Rough figures, taken from calculations and perturbed at random.

Result for the In0.5Al0.5P/In0.5Ga0.5P(001) heterostructure with an interfacial P atom replaced by Bi (1.55×10¹⁴ per cm²), approximate r2SCAN level, band offset shift (In0.5Al0.5P − In0.5Ga0.5P): 0.00 eV.
The band offset shift (In0.5Al0.5As − InP) that approximate HSE06 assigns to N in place of As or P at the interface of In0.5Al0.5As on InP(001) (1.43×10¹⁴ per cm²) is -0.03 eV.
Question: For the Al-for-Ga or Al-for-In substitution at the heterointerface of In0.25Ga0.75N on (0001)-oriented GaN (2.85×10¹⁴ per cm²), what is the band offset shift (In0.25Ga0.75N − GaN) in approximate r2SCAN? Answer: 0.07 eV.
Applied to the GaAs/Ge(001) heterojunction with Se replacing an interfacial Ge atom (0.78×10¹⁴ per cm²), approximate r2SCAN gives the change in ΔEv and ΔEc (GaAs − Ge) as 0.21 eV.
Modelling the InAs/GaSb(001) heterostructure with an interfacial Ga atom replaced by Al (0.66×10¹⁴ per cm²) with approximate r2SCAN, one finds that the band offset shift (InAs − GaSb) is 0.00 eV.
The change in ΔEv and ΔEc (GaP − Si) that approximate r2SCAN assigns to the GaP/Si(001) heterojunction with C replacing an interfacial Si atom (0.84×10¹⁴ per cm²) is about 0.01 eV.
For the B-for-Ga or B-for-In substitution at the heterointerface of In0.5Ga0.5P on (001)-oriented GaAs (0.78×10¹⁴ per cm²), the approximate r2SCAN band offset shift (In0.5Ga0.5P − GaAs) is 0.0 eV.
Going by approximate r2SCAN, the change in ΔEv and ΔEc (Si0.5Ge0.5 − Si) for the Si0.5Ge0.5/Si(110) heterojunction with O incorporated interstitially at the interface (1.19×10¹⁴ per cm²) (remark: the alloy is an ordered stand-in) should be about 0.04 eV.
In this work, the shift of ΔEv and ΔEc (Ge − Si0.25Ge0.75) for O_i at the Ge/Si0.25Ge0.75(001) heterointerface (0.79×10¹⁴ per cm²) (remark: the alloy is an ordered stand-in) at the approximate r2SCAN level is -0.01 eV.
System: Fe in place of Al or In at the interface of In0.5Al0.5As on InP(001) (1.43×10¹⁴ per cm²); functional: approximate r2SCAN; band offset shift (In0.5Al0.5As − InP): about 0.0 eV.
For the band offset shift (In0.5Ga0.5As − InP) for Al in place of Ga or In at the interface of In0.5Ga0.5As on InP(001) (1.43×10¹⁴ per cm²), the approximate r2SCAN value is about 0.03 eV.
